Estimates, from a fitted model

# ML-estimated enthalpy of formation [eV/atom]; ML-estimated linear thermal expansion coefficient [10⁻⁶/K]; ML-estimated melting point [K]; ML-estimated bulk modulus K [gigapascals]; ML-estimated Debye temperature [K]
SrWO3 -2.58 8.0 2102 190 437
Sb8O9 -1.32 15.9 1032 33 261
YRh3 -0.52 10.5 1868 160 297
Ba2Ca2GeH12 -0.46 17.5 1015 36 360
Au7Na3Ti2 -0.38 21.0 1133 90 171
Co2As5 -0.25 9.1 1321 130 421
Cs3CoAsBr8 -1.32 33.1 750 14 128
YbS0.9Cd1.1 -1.33 17.0 1466 58 227